Approximate values from a learned model for materials that may not exist.

| formula | symmetry | method | result |
|---|---|---|---|
| rhombohedral Ca3Ir2O9 | R-3c | ML-r2SCAN | density 6.2 g/cm3 |
| monoclinic Rb3Ca2PuF6 | C2/m | ML-r2SCAN | predicted Eg (with SOC) 0.2 eV |